Estimates, from a fitted model

compound | ML-estimated refractive index
NaBe$_4$AsO$_7$: 1.62
Cs$_{0.15}$K$_{0.85}$F: 1.38
InCl$_3$ (space group Pnma): 1.77
SrCd$_2$F$_6$: 1.49
K$_2$H$_4$CuO$_2$Br$_4$: 1.72
BeGeAs$_2$: 3.42
Ba$_3$Co$_2$N$_4$: 2.80
AuC$_4$ClF$_{10}$ (space group P2$_1$/c): 1.49
Sr$_3$Al$_2$Ge$_3$O$_{12}$: 1.78
Fe$_{0.3}$Cd$_{0.7}$I$_2$: 2.27
NdEr3(AlO3)4: 1.96
Mn$_{0.96}$Cu$_{0.04}$O: 2.20
C4O4N2SCl2: 1.71
Pd$_{0.9}$Pt$_{0.1}$Se$_2$: 4.34
CsMgF3: 1.45
Gd$_2$Ga$_4$O$_9$: 1.97
SrAgN (space group P63/mmc): 2.81
CdH$_4$Mn$_2$(ClO$_2$)$_2$: 1.72
NaGd(WO$_4$)$_2$: 2.02
Mn$_2$ScO$_3$FeAs: 2.99
Ti0.37Ge0.63O2: 2.09
NaCo2P3O10: 1.66
MgClF: 1.56
W0.56Mo0.44PbO4: 2.25
Ba5Pd2O9: 2.23
FeAs$_3$H$_5$NO$_{10}$ (space group C2/c): 1.71
ordered Zn$_{0.5}$Cd$_{1.5}$SeCl$_2$: 2.03
RbPbCl3: 1.85
LiAlS2 (space group Pna21): 2.05
NdScSe$_3$ (space group Pnma): 3.12
Sc$_{0.0232}$Co$_{0.0058}$Hf$_{0.029}$Al$_{0.942}$N: 2.16
Tl$_2$AgSe$_3$Br: 3.03